Estimated by a model fitted to DFT

- ZnTe, 0 state of C in interstitial configuration, zinc-blende: estimated HSE06 activation energy for migration 0.81 eV
- tetragonal ZrO2, interstitial Pt, q = +2: ML-predicted HSE06 migration barrier 2.28 eV
- Sc2O3 (space group Ia-3), migration of interstitial calcium, bixbyite, charge +2: ML-estimated r2SCAN migration barrier 1.83 eV
- GaP (space group F-43m), diffusing S interstitials in charge state -2, zinc-blende: ML-predicted r2SCAN migration barrier 1.15 eV
- GaN (space group P63mc), vacancy-mediated Mo_Ga (V_Ga partner) [0], wurtzite: surrogate r2SCAN activation energy for migration 2.71 eV
- α-quartz silica (space group P3221, trigonal), interstitial vanadium diffusion, 1+ charge state: surrogate r²SCAN migration barrier 0.72 eV
- bcc Ta, F in interstitial configuration: ML-r2SCAN long-range migration barrier 0.73 eV
- Au, vacancy-mediated O_Au (V_Au partner), fcc: ML-estimated r2SCAN migration barrier 0.3 eV
- NiSi, Si-site W with an adjacent Si vacancy, orthorhombic: estimated r2SCAN migration barrier 1.91 eV
- ZnS (space group F-43m), vacancy-assisted Se on S sites (with V_S) with charge +2, zinc-blende: ML-predicted r2SCAN migration barrier 1.83 eV
- Si, Ta_Si bound to a nearest-neighbour Si vacancy [-2], diamond-cubic: estimated HSE06 migration barrier 1.93 eV
- YF3 (space group Pnma), interstitial Nb diffusion, orthorhombic, charge +5: ML-predicted r2SCAN migration energy 2.47 eV